Provenance: each value below was estimated by a machine-learned model emulating the named method, and none was calculated or measured. Some random noise has been added.

The binding energy of the complex (neutral defects, positive = bound) that ML-HSE06 hybrid DFT assigns to a defect pair of a niobium-for-zinc substitution and a chromium interstitial defect in ZnO is 1.0 eV.
For the vanadium interstitial neighboring substitutional Li on the Zr site in baddeleyite (zirconium dioxide), ML-HSE06 hybrid DFT gives the binding energy of the complex (energy cost of separating the pair) for neutral pair from neutral constituents as 7.7 eV.
ML-HSE06 hybrid DFT binding energy of the complex (neutral pair from neutral constituents, energy cost of separating the pair) for O-site Cl adjacent to La-site Ni in hexagonal La2O3 (No. 164): about 1.0 eV.
Result for an added Li atom on top of the layer with Be at a site normally held by Te as its nearest neighbour in 1L-MoTe2, ML-HSE06 hybrid DFT level, neutral-pair binding energy: about 1.3 eV.
At the ML-HSE06 hybrid DFT level, the E_b (energy released on pairing) for neutral defects for Te on O's site next to interstitial Cl in ceria (CeO2) (Fm-3m) is 0.71 eV.
The predicted pairing energy (neutral defects, positive if bound) for a vanadium dopant on a gallium site next to a selenium dopant on a phosphorus site in 3C-gallium phosphide, using ML-HSE06 hybrid DFT, is about 0.8 eV.
The ML-HSE06 hybrid DFT number for the pairing energy (positive = bound) for neutral pair from neutral constituents of the Nb_i–Re_Hf center in hafnium(IV) oxide (Pca2_1, no. 29) is about 6.11 eV.
For a single Ag adatom with the Ta-on-Mo substitution as its nearest neighbour in 1L-MoSe2, the neutral binding energy (referenced to the two isolated neutral defects, positive if pairing is favoured) expected from ML-HSE06 hybrid DFT is 1.72 eV.
Property: Eb for neutral defects (positive = bound); system: a hafnium interstitial adjacent to an oxygen vacancy defect in ferroelectric orthorhombic hafnium oxide; ML-HSE06 hybrid DFT value: about 0.1 eV.
Modelling a pair made of interstitial tungsten and interstitial silver in theta-Al2O3 with ML-HSE06 hybrid DFT, one finds that the complex binding energy (neutral pair from neutral constituents, energy cost of separating the pair) is 1.00 eV.
Using ML-HSE06 hybrid DFT, we find that the complex binding energy (neutral pair from neutral constituents, positive means attraction) for a defect pair of Cl on the O site and S in an interstitial position (Cl_O–S_i) in bixbyite In2O3 is about 1.01 eV.
The ML-HSE06 hybrid DFT neutral complex binding energy for an extra O atom on the monolayer with an extra Li atom on the monolayer as its nearest neighbour in 1L-MoS2 is 2.2 eV.
With ML-HSE06 hybrid DFT, the binding energy (positive if they attract) (between neutral defects) for an aluminum–bismuth defect pair (Al_Cu–Bi_O) in cubic Cu2O (No. 224) is about 1.0 eV.
For Al in an interstitial position paired with Zr in an interstitial position (Al$_{i}$–Zr$_{i}$) in ZnTe, we find the ML-HSE06 hybrid DFT binding energy E$_b$ (energy cost of separating the pair) for neutral defects to be about 0.8 eV.
For the pairing energy for neutral defects (isolated defects minus complex) of the (As(N)–Naᵢ) defect complex in GaN, ML-HSE06 hybrid DFT yields 0.4 eV.
Modelling P substituting for Se and the F_Se substitutional defect side by side in 1L-WSe2 with ML-HSE06 hybrid DFT, one finds that the neutral-pair binding energy (positive when the pair is more stable than its separate neutral parts) is 1.4 eV.
The ML-HSE06 hybrid DFT data give the binding energy of the complex for neutral pair from neutral constituents (positive = bound) for an aluminum interstitial defect paired with a lithium-for-gallium substitution in zincblende GaSb (F-43m) as 1.93 eV.
ML-HSE06 hybrid DFT | a defect pair of substitutional antimony on the oxygen site and substitutional hafnium on the titanium site in rutile titanium(IV) oxide (P42/mnm, No. 136) | binding energy of the complex (> 0 is attractive) for neutral defects | 0.26 eV
